Surrogate-model predictions

With ML-HSE06, we obtain for the Hf_Ga substitutional defect adjacent to substitutional Fe on the Ga site in CuAu-I ordered InGaAs2 (an ordered alloy) (remark: shallow levels aren't counted) a transition level above valence band (+1/0) of 0.11 eV.
With ML-predicted HSE06, we obtain for Nb on Al's site next to a vacancy of O in rhombohedral LaAlO3 (R-3c) (remark: shallow levels aren't counted) a +2/+1 level, VBM-referenced of 3.62 eV.